Values estimated by a neural network for possibly hypothetical materials (not first-principles results):

At the ML-r2SCAN with HSE06's shift level, amorphous B62Ba20K11Al7 oxide (remark: a learned potential made the glass; this method failed a lab check) shows a predicted Tauc gap of 6.4 eV. According to ML-r2SCAN with HSE06's shift, AlBaSiON glass (18.3 at.% Al, 18.7 at.% Ba, 8.7 at.% Si, 35.8 at.% O and 18.5 at.% N) (remark: a learned potential made the glass; this method failed a lab check) has a predicted Tauc gap of 3.7 eV. According to ML-r²SCAN, a (001)-oriented B₂Eu₃O₆ surface (space group C2/c) has a valence band maximum below the vacuum level of 1.5 eV. At the ML-r2SCAN+rVV10 level, P42/nmc ZrO2(100) on Pnma La2TiO5(001), fit 2 (remark: this method failed a lab check) shows a work per unit area to separate the interface into two free surfaces of 2.5 J/m2. According to ML-r2SCAN+rVV10 with HSE06 band edges, chalcopyrite-type CuPN₂(101) covered by cubic YPt₃(100) (remark: this method failed a lab check) has a Schottky barrier height for electrons of 1.9 eV. According to ML-HSE, AsLa₃O₇ (space group C222₁) has a high-frequency dielectric constant ε∞ of 4.0. At the ML-r²SCAN level, Cl₄H₂HgZn (space group P3̄m1) shows a high-frequency dielectric constant ε∞ of 3.2. According to ML-r²SCAN, glassy Co–Fe–Ga–B (31 at.% Co, 30 at.% Fe, 17 at.% Ga and 22 at.% B) (remark: a learned potential made the glass) has an energy of formation of 0.0 eV/atom. According to ML-HSE, cobalt at the zinc position in SSe₄Zn₅ (space group I4̄) (remark: further charges may be stable) has a (+1/0) defect level above the top of the valence band of 0.0 eV. At the ML-r²SCAN level, the (110) surface of TbNb2Al4 (space group I4/mmm) shows an E_surf of 1.9 J/m2. According to ML-r2SCAN+U, with HSE06's ε∞, CuFe₄O₈Zn (space group P3m1) has a static εr of 16. According to ML-r²SCAN, the interface between crystalline TaC and a-HfSiO₄ (remark: a learned potential made the glass; this method failed a lab check) has an effective metal work function of 4.2 eV.